- rhombohedral Na2 Nb1 O6 Sb1 in R3, neutral vacancy on the Na sublattice (V_Na), Na-rich chemical potentials: ML-r2SCAN meta-GGA ΔE_f without atomic relaxation 5.6 eV
- YVS4 in P1: ML-r2SCAN+rVV10 c_v at 298 K 0.493 J/g·K
- rhombohedral Ag3 F3 O3 W1 in R3, H interstitial (H_i), under the most favorable growth conditions for the defect: ML-r2SCAN with HSE06 band edges (remark: further charges may be stable) ΔE_f(q = +1) with the Fermi energy at the VBM -0.69 eV
- trigonal Ga1 N4 W4 in P-3m1: ML-DFT (PBEsol) D(E_F) 0.296 per eV per atom
- monoclinic C14H9Cl2NO in P21: ML-r2SCAN+rVV10 predicted smallest same-k valence-to-conduction gap with SOC 2.95 eV
- orthorhombic Al1 Cr1 S4 Zn1 in Imma: ML-r2SCAN and PBEsol+U wavenumber of the highest-lying longitudinal polar phonon 433 1/cm
- Sb2Se3 in P-1, W on Sb's site: ML-r2SCAN+rVV10 with HSE06 band edges (remark: further charges may be stable) acceptor level (-/0) below E_c 0.45 eV
- tetragonal La2 Ni1 Pt4 Si3 in P-4m2: ML-r2SCAN meta-GGA spin-orbit-corrected formation energy per atom -1.01 eV atom⁻¹
- trigonal In3 O8 V1 in P-3m1: ML-r2SCAN meta-GGA phonon contribution to the Helmholtz free energy (T = 100 K) 61.8 meV per atom
- orthorhombic Ca1 Mg1 Rh4 in Immm: ML-r2SCAN meta-GGA ε_2^inter(1 eV) 44.7
- orthorhombic Ni3 P2 Se8 in Pbam: ML-r2SCAN meta-GGA phonon contribution to the Helmholtz free energy (T = 200 K) 11.7 meV per atom
- ScAl2TcN4 in Pm-3m: ML-r2SCAN meta-GGA ε_2^inter(2 eV) 4.56